Estimates, from a fitted model

Columns: ML-estimated fundamental gap [eV]; ML-estimated heat of formation [eV/atom]; ML-estimated Debye temperature θ_D [K]
FeEr2Se4 = 1.21 -1.55 220
KZn4Co3O9 = 1.63 -1.55 390
Cs2SnCl5.53Br0.47 = 4.23 -1.78 130
Al0.86In0.14N = 4.64 -1.40 780
Rb3Ca4TeP3 = 1.86 -1.12 220
SrMg6Ga6Te16 = 1.45 -0.78 180
Ca9B2C3.63N0.37Br8 = 2.43 -1.45 260
Cs0.49I3Rb0.51Sn = 1.42 -1.00 120
AlP0.4As0.6 = 2.14 -0.70 430
InAs0.64Sb0.36 = 0.13 -0.23 230
Mn2.1Mg0.9Ta2O8 = 3.12 -2.81 430
CsLi0.6Ag0.4MoO4 [F-43m] = 3.22 -2.01 210
Bi2K3Br9 = 2.63 -1.29 130
Ca3Zn2(ClO2)2 = 4.24 -2.64 390
Cs3Bi1.53Sb0.47Br9 = 2.47 -1.34 120
Pb2BiLiO4 = 2.54 -1.33 200
C0.2S0.8 = 2.94 0.11 210
Ir2Ge3 = 0.59 -0.35 260
Au4Zn4Na2O11 = 2.19 -1.00 280
KHoO2 = 5.96 -3.10 400
KCoSe2O6 = 3.65 -1.26 290
ZrNa2O3 = 5.58 -2.88 530
NaEuS4P = 2.36 -1.31 240
La1.6Nd0.4SeO2 = 3.38 -3.49 320
SnGa2Ag2S6 = 2.32 -0.62 230
Ni1.97Co0.03V2S7 = 0.31 -0.74 340
Sc2CoSe1.7S2.3 = 1.25 -1.57 310
In4GeSb2Te = 0.25 -0.17 200
SnHf2Ba3S9 [P-3m1] = 1.93 -1.89 270
Li0.6CdCu1.4SnSe4 = 1.13 -0.56 210
Ba3Rb2Te4 = 2.96 -1.72 140
Co2RbBr3 [Cmcm] = 1.99 -0.94 130